the Ge(111)/Y<sub>3</sub>Au<sub>2</sub> interface was studied in ML-r2SCAN meta-GGA, where its interfacial energy equals -0.94 J/m2.

Within ML-r2SCAN meta-GGA, the N-terminated diamond(001)/IrSi interface is found to have an interfacial energy of 3.53 J/m2.

Within ML-r2SCAN meta-GGA, ReO3 on InAlP2(001) is found to have an interfacial energy of -2.54 J/m2.

Within ML-r2SCAN meta-GGA, the diamond(111)/WB<sub>2</sub> interface is found to have an interfacial energy of 3.62 J/m2.

Within ML-r2SCAN meta-GGA, the β-Ga<sub>2</sub>O<sub>3</sub>(001)/ZrZn interface is found to have an interfacial energy of -2.62 J/m2.

the Cd<sub>2</sub>SeTe(001)/Sc<sub>3</sub>RuC<sub>4</sub> interface was studied in ML-r2SCAN meta-GGA, where its interfacial energy equals -0.77 J/m2.

Within ML-r2SCAN meta-GGA, the InGaAs<sub>2</sub>(001)/Zr<sub>3</sub>Cu<sub>4</sub>Si<sub>2</sub> interface is found to have an interfacial energy of 0.18 J/m2.

the BeTe(110)/Sn interface was studied in ML-r2SCAN meta-GGA, where its interfacial energy equals 0.49 J/m2.